Surrogate-model predictions

compound & symmetry & system & theory & remark & result \\
\hline
Si-I & - & interstitial Ni complexed with interstitial vanadium & surrogate HSE06 & shallow levels aren't counted & transition level above valence band (+1/0) 0.89 eV \\
monoclinic ZrO2 & - & P_Zr-O_i complex & surrogate HSE06 & shallow levels aren't counted & -1/-3 level, VBM-referenced 4.5 eV \\
zinc-blende ZnS & F-43m & Ti on Zn's site next to a vacancy of Zn & ML-HSE06 & shallow levels aren't counted & -1/-2 ionization level above the VBM 3.02 eV \\
bixbyite Y2O3 & - & Se on O's site next to Zr on Y's site & surrogate HSE06 & shallow levels aren't counted & (+1/0) level measured from the valence band maximum 4.91 eV \\
low quartz (SiO2) & - & complex of a Ca_Si substitution and Ga substituting for Si & ML-predicted HSE06 & shallow levels aren't counted & location of ε(0/-1) above the valence band edge 2.31 eV \\
MgO & Fm-3m & extra F atom between lattice sites directly beside substitutional I on the O site & ML-HSE06 & shallow levels aren't counted & position of the +2/0 level above the VBM 1.26 eV \\
InGaZnO4 & P2/m & complex of a K_Ga substitution and titanium in place of one gallium atom, an ordered alloy & ML-HSE06 & shallow levels aren't counted & ε(+2/+1) above the valence band maximum 0.1 eV \\
Hf0.5Zr0.5O2 in hafnia's polar orthorhombic form, with Hf and Zr in alternate (001) planes & - & complex of a Ga_Hf substitution and sodium on the hafnium site & ML-predicted HSE06 & shallow levels aren't counted & energy of the -1/-2 transition above the valence band top 1.29 eV \\
hexagonal La2O3 & - & C on O's site next to interstitial Li & estimated HSE06 & shallow levels aren't counted & transition level above valence band (+5/+3) 2.79 eV \\
anatase TiO2 & - & nearest-neighbour pair of substitutional F on the O site and Mg substituting for Ti & ML-predicted HSE06 & shallow levels aren't counted & location of ε(+1/-1) above the valence band edge 1.1 eV \\
4H-SiC & - & B_Si-Co_i complex & ML-HSE06 & shallow levels aren't counted & ε(0/-1) − E_V 3.05 eV \\
sapphire (Al2O3) & - & substitutional Zn on the Al site and one Be atom in place of a host Al atom on neighbouring sites & estimated HSE06 & shallow levels aren't counted & thermodynamic +1/0 level above the valence band 0.76 eV \\